ML-HSE06 + spin-orbit coupling predicts that the In0.0625Al0.625Ga0.3125Sb/GaAsSb (Sb fraction 0.6875) heterojunction, strained to GaSb (001) has an estimated Eg(GaAs0.3125Sb0.6875) of 0.33 eV. ML-HSE06 + spin-orbit coupling gives Hg0.6875Cd0.3125Te/Hg0.4375Mg0.5625Te on CdTe(001) an estimated Eg(Hg0.4375Mg0.5625Te) of 1.3 eV. ML-HSE06 + spin-orbit coupling predicts that the InGaAs (In fraction 0.5625)/GaPSb (Sb fraction 0.75) heterojunction, strained to In0.3375Al0.6625As (110) has an estimated Eg(GaP0.25Sb0.75) of 0.8 eV. ML-HSE06 + spin-orbit coupling predicts that Zn0.75Mg0.25Se/Al0.4375Ga0.5625As on InP(001) has an estimated Eg(Al0.4375Ga0.5625As) of 1.4 eV. ML-HSE06 + spin-orbit coupling gives Ge/GaAs0.1875P0.5Sb0.3125 on GaAs(110) an estimated Eg(GaAs0.1875P0.5Sb0.3125) of 1.4 eV. ML-HSE06 + spin-orbit coupling predicts that the In0.125Ga0.875As0.25Sb0.75/Al0.25Ga0.75As0.0625Sb0.9375 heterojunction, strained to InP (001) has an estimated Eg(Al0.25Ga0.75As0.0625Sb0.9375) of 0.9 eV. ML-HSE06 + spin-orbit coupling predicts that the Cd0.6875Mg0.3125S0.75Te0.25/InGaAs (In fraction 0.5625) heterojunction, strained to MgS0.125Se0.875 (001) has an estimated Eg(In0.5625Ga0.4375As) of 0.60 eV. ML-HSE06 + spin-orbit coupling gives the InAsP (P fraction 0.6875)/AlAs heterojunction, strained to In0.375Al0.625As (001) an estimated Eg(AlAs) of 1.7 eV. ML-HSE06 + spin-orbit coupling predicts that the InGaAs (In fraction 0.8125)/GaAsSb (Sb fraction 0.5) heterojunction, strained to GaSb (001) has an estimated Eg(GaAs0.5Sb0.5) of 0.33 eV. ML-HSE06 + spin-orbit coupling gives MgS0.9375Te0.0625/In0.875Ga0.125P on InP(001) an estimated Eg(In0.875Ga0.125P) of 1.4 eV. ML-HSE06 + spin-orbit coupling gives the AlGaSb (Al fraction 0.125)/InAlAs (In fraction 0.125) heterojunction, strained to InP (110) an estimated Eg(In0.125Al0.875As) of 1.8 eV. ML-HSE06 + spin-orbit coupling gives the InAlP (In fraction 0.125)/GaAsP (P fraction 0.375) heterojunction, strained to GaAs (001) an estimated Eg(GaAs0.625P0.375) of 1.6 eV. ML-HSE06 + spin-orbit coupling gives the InAlAs (In fraction 0.0625)/AlGaAs (Al fraction 0.1875) heterojunction, strained to GaAs (001) an estimated Eg(Al0.1875Ga0.8125As) of 1.5 eV. ML-HSE06 + spin-orbit coupling predicts that the AlGaAs (Al fraction 0.125)/AlAsP (P fraction 0.0625) heterojunction, strained to GaAs (001) has an estimated Eg(AlAs0.9375P0.0625) of 2.0 eV. ML-HSE06 + spin-orbit coupling gives the InAlAs (In fraction 0.1875)/GaAsP (P fraction 0.25) heterojunction, strained to GaAs (001) an estimated Eg(GaAs0.75P0.25) of 1.5 eV. ML-HSE06 + spin-orbit coupling gives the CdMgS (Cd fraction 0.75)/GaAsSb (Sb fraction 0.3125) heterojunction, strained to GaAs (110) an estimated Eg(GaAs0.6875Sb0.3125) of 0.9 eV.